## glassy Si–Mg–O–N (26.3 at.% Si, 15.5 at.% Mg, 38.4 at.% O and 19.8 at.% N)
ML-hybrid DFT (HSE06) results
remark: a learned potential made the glass
predicted gap with tail states: 4.27 eV

## glassy Ge4Sb
ML-r2SCAN+D3 results
remark: a learned potential made the glass
predicted gap without tail states: 1.18 eV

## glassy Si–Ta–Ti–Y–O–N (17.1 at.% Si, 7.4 at.% Ta, 5 at.% Ti, 4 at.% Y, 62.6 at.% O and 4 at.% N)
ML-hybrid DFT (HSE06) results
remark: a learned potential made the glass
predicted gap with tail states: 4.10 eV

## amorphous Si55Al33Ti12 oxynitride with 17% N
ML-hybrid DFT (HSE06) results
remark: a learned potential made the glass
predicted gap with tail states: 3.48 eV

## glassy Ge–Sc–Sr–O–N (28 at.% Ge, 8.3 at.% Sc, 3.2 at.% Sr, 38.1 at.% O and 22.4 at.% N)
ML-hybrid DFT (HSE06) results
remark: a learned potential made the glass
predicted gap with tail states: 3.72 eV

## amorphous As7Sb16Ga56Te21
ML-hybrid DFT (HSE06) results
remark: a learned potential made the glass
predicted gap without tail states: 1.55 eV

## glassy Ta–Al–Si–O (15.3 at.% Ta, 15.3 at.% Al, 2.7 at.% Si and 66.7 at.% O)
ML-hybrid DFT (HSE06) results
remark: a learned potential made the glass
predicted gap with tail states: 4.89 eV

## glassy Si–La–Ti–Mg–O (16.1 at.% Si, 12.8 at.% La, 4 at.% Ti, 3.7 at.% Mg and 63.3 at.% O)
ML-hybrid DFT (HSE06) results
remark: a learned potential made the glass
predicted gap with tail states: 4.93 eV

## glassy Si–Al–Ta–O–N (21.3 at.% Si, 13.1 at.% Al, 3 at.% Ta, 48.2 at.% O and 14.4 at.% N)
ML-hybrid DFT (HSE06) results
remark: a learned potential made the glass
predicted gap with tail states: 4.21 eV

## glassy Si–Ta–O–N (27.4 at.% Si, 6.9 at.% Ta, 53.2 at.% O and 12.5 at.% N)
ML-DFT (r2SCAN) results
remark: a learned potential made the glass
predicted gap with tail states: 2.64 eV

## glassy Si–La–Y–Al–O (15.2 at.% Si, 12.9 at.% La, 5.5 at.% Y, 3.3 at.% Al and 63 at.% O)
ML-hybrid DFT (HSE06) results
remark: a learned potential made the glass
predicted gap with tail states: 5.67 eV

## glassy Sr–Mg–Si–Al–O (14.2 at.% Sr, 11.2 at.% Mg, 10.3 at.% Si, 7.3 at.% Al and 57 at.% O)
ML-hybrid DFT (HSE06) results
remark: a learned potential made the glass
predicted gap with tail states: 5.00 eV